Q: What does an ML model of a learned potential give for amorphous Si-Y-O-N (cation ratio Si:Y = 81:19, N/(N+O) = 0.4)?
A: The mass density is 3.20 g cm⁻³.

Q: What does an ML model of a learned potential give for amorphous Si-Al-Ti-O-N (cation ratio Si:Al:Ti = 43:31:26, N/(N+O) = 0.05)?
A: The mass density is 2.79 g cm⁻³.

Q: What does an ML model of a learned potential give for amorphous As–Se (57 at.% As and 43 at.% Se)?
A: The mass density is 4.31 g cm⁻³.

Task: estimate the ML model of a learned potential result for amorphous Ge28Sb10Si12Se32S18.
Answer: mass density 3.89 g cm⁻³

Q: What does an ML model of a learned potential give for amorphous Ge–Si (49 at.% Ge and 51 at.% Si)?
A: The mass density is 4.30 g cm⁻³.

Q: What does an ML model of a learned potential give for amorphous Y-Al-Si-Ti-O-N (cation ratio Y:Al:Si:Ti = 33:29:24:14, N/(N+O) = 0.36)?
A: The mass density is 3.94 g cm⁻³.

Q: What does an ML model of a learned potential give for amorphous Si0.53Mg0.35Sc0.12Ox?
A: The mass density is 2.67 g cm⁻³.

Q: What does an ML model of a learned potential give for amorphous La65Si29Al6 oxide?
A: The mass density is 5.19 g cm⁻³.

Q: What does an ML model of a learned potential give for amorphous Ba-Si-Ta-O-N (cation ratio Ba:Si:Ta = 49:31:20, N/(N+O) = 0.15)?
A: The mass density is 5.02 g cm⁻³.

Q: What does an ML model of a learned potential give for amorphous yttrium aluminum scandium oxide (Al/(Y+Al+Sc) = 0.35, Sc/(Y+Al+Sc) = 0.25)?
A: The mass density is 4.16 g cm⁻³.

Task: estimate the ML model of a learned potential result for amorphous Si-Mg-Sc-O-N (cation ratio Si:Mg:Sc = 53:24:23, N/(N+O) = 0.4).
Answer: mass density 3.03 g cm⁻³

Task: estimate the ML model of a learned potential result for amorphous Si–Te–Se (13 at.% Si, 80 at.% Te and 7 at.% Se).
Answer: mass density 5.11 g cm⁻³